# Properties predicted by machine learning for materials that may not exist (not first-principles results)

Task: estimate the ML-r²SCAN result for a neutral Sr vacancy in SrMgSi (P4/nmm) (Sr-rich).
Answer: formation energy 2.60 eV

Task: estimate the ML-r2SCAN+rVV10 result for an Os(0001) coating on AlPO₄(101̄2) (berlinite type) (remark: this method failed a lab check).
Answer: work of separation 0.97 J/m²